ML estimates

With ML-r²SCAN+rVV10 with HSE06 band edges, we obtain for the Rh(111)/WO₃(001) interface a Schottky barrier Φ_n of 0.3 eV.
With ML-r²SCAN+rVV10 with HSE06 band edges, we obtain for the Ni(001)/BaO-terminated BaSnO₃(001) interface a Schottky barrier Φ_n of -0.3 eV.
With ML-r²SCAN+rVV10 with HSE06 band edges, we obtain for Sr(111) on LiTaO3(11−20) (lithium niobate structure) a Schottky barrier Φ_n of 0.5 eV.
With ML-r²SCAN+rVV10 with HSE06 band edges, we obtain for the Au(001)/LaInO₃(010) interface a Schottky barrier Φ_n of 2.6 eV.
With ML-r²SCAN+rVV10 with HSE06 band edges, we obtain for the Ag(001)/TiO2-terminated SrTiO₃(001) interface a Schottky barrier Φ_n of 0.2 eV.
Calculations on the Be(0001)/ZrSiO₄(101) interface with ML-r²SCAN+rVV10 with HSE06 band edges yield a Schottky barrier Φ_n of 3.1 eV.
Calculations on CuZn(110) on CaTiO3(001) (orthorhombic perovskite structure) with ML-r²SCAN+rVV10 with HSE06 band edges yield a Schottky barrier Φ_n of 0.3 eV.
Calculations on the Zr(0001)/NaF(001) interface with ML-r²SCAN+rVV10 with HSE06 band edges yield a Schottky barrier Φ_n of 2.1 eV.
With ML-r²SCAN+rVV10 with HSE06 band edges, we obtain for the Sb(0001)/GaPO₄(01−12) interface a Schottky barrier Φ_n of 2.2 eV.
With ML-r²SCAN+rVV10 with HSE06 band edges, we obtain for the Mo(110)/LaPO₄(001) interface a Schottky barrier Φ_n of 2.8 eV.
With ML-r²SCAN+rVV10 with HSE06 band edges, we obtain for the Cu₃Au(111)/YOF(0001) interface a Schottky barrier Φ_n of 3.5 eV.
With ML-r²SCAN+rVV10 with HSE06 band edges, we obtain for the Be(0001)/AlF₃(01−12) interface a Schottky barrier Φ_n of 2.5 eV.
Calculations on the Ce(001)/diamond-structured C(111) interface with ML-r²SCAN+rVV10 with HSE06 band edges yield a Schottky barrier Φ_n of 3.8 eV.
Calculations on the La(001)/LiF(110) interface with ML-r²SCAN+rVV10 with HSE06 band edges yield a Schottky barrier Φ_n of 4.2 eV.
With ML-r²SCAN+rVV10 with HSE06 band edges, we obtain for the RuAl(110)/β-silicon nitride-structured Si₃N₄(10−10) interface a Schottky barrier Φ_n of 3.5 eV.
Calculations on the Ni(001)/ZnWO₄(010) interface with ML-r²SCAN+rVV10 with HSE06 band edges yield a Schottky barrier Φ_n of 0.6 eV.
Calculations on the Zn(0001)/MgAl₂O₄(001) interface with ML-r²SCAN+rVV10 with HSE06 band edges yield a Schottky barrier Φ_n of 3.2 eV.
With ML-r²SCAN+rVV10 with HSE06 band edges, we obtain for the Na(110)/BaF₂(111) interface a Schottky barrier Φ_n of 1.6 eV.
Calculations on the Ta(110)/Si₂N₂O(010) interface with ML-r²SCAN+rVV10 with HSE06 band edges yield a Schottky barrier Φ_n of 3.7 eV.
Calculations on Ir(111) on Ga2O3(0001) (corundum structure) with ML-r²SCAN+rVV10 with HSE06 band edges yield a Schottky barrier Φ_n of 2.4 eV.
Calculations on the Ru(0001)/CaO(001) interface with ML-r²SCAN+rVV10 with HSE06 band edges yield a Schottky barrier Φ_n of 2.8 eV.
With ML-r²SCAN+rVV10 with HSE06 band edges, we obtain for the Pt₃Sn(111)/BaWO₄(001) interface a Schottky barrier Φ_n of 2.6 eV.
Calculations on the Cu(111)/Hf-terminated SrHfO₃(101) interface with ML-r²SCAN+rVV10 with HSE06 band edges yield a Schottky barrier Φ_n of 2.7 eV.
Calculations on the Pb(111)/anatase-structured TiO₂(101) interface with ML-r²SCAN+rVV10 with HSE06 band edges yield a Schottky barrier Φ_n of 0.2 eV.